A machine-learned model estimated all of the following values to approximate the stated functional; they are not calculations or measurements. Some random noise has been added.

In estimated r2SCAN, the interfacial dopant segregation energy associated with the ScSn2 (relaxed from COD 2003934)/Si(110) interface with the N_Si substitutional defect (remark: an idealized interface) is -2.3 eV.
The table lists the estimated r2SCAN segregation energy per atom (most stable interface position minus a position inside the semiconductor) for one Na atom in an interstitial position at the interface between Pt3Sn and Si(001) (remark: an idealized interface) as -3.2 eV.
Estimated r2SCAN segregation energy (negative when the best interface site is more stable than a site inside the semiconductor) for the Ru interstitial at the SiGe(001) face beneath a layer of Sc5Si3 (remark: an idealized interface): -2.64 eV.
The predicted segregation energy (dopant energy at the best interface site minus that inside the semiconductor) for a single C interstitial at the buried interface of Sc3Si5-covered Ge(001) (remark: an idealized interface), using estimated r2SCAN, is -2.45 eV.
